A fitted model's guesses

compound & method & remark & result \\
\hline
interface of LaAl0.25Ga0.75O3 with LaAlO3 on a (001) KTaO3 substrate & an ML model of a dielectric-dependent hybrid+SOC & this method failed a lab check & band offset VBM(LaAl0.25Ga0.75O3) − VBM(LaAlO3) -0.02 eV \\
interface of β-(In0.125Ga0.875)2O3 with β-(Al0.75Ga0.25)2O3 on a (010) β-Al0.5In0.25Ga1.25O3 substrate & an ML model of a dielectric-dependent hybrid+SOC & this method failed a lab check & band offset VBM(β-In0.25Ga1.75O3) − VBM(β-Al1.5Ga0.5O3) 0.10 eV \\
β-Al0.25In0.5Ga1.25O3/β-Al1.25In0.5Ga0.25O3 on β-Al1.5In0.25Ga0.25O3(010) & an ML model of a dielectric-dependent hybrid+SOC & this method failed a lab check & band offset VBM(β-Al0.25In0.5Ga1.25O3) − VBM(β-Al1.25In0.5Ga0.25O3) 0.31 eV \\
interface of AgTaO3 with Ba0.5Ca0.5TiO3 on a (001) SrSnO3 substrate & an ML model of a dielectric-dependent hybrid+SOC & this method failed a lab check & band offset VBM(AgTaO3) − VBM(Ba0.5Ca0.5TiO3) 0.30 eV \\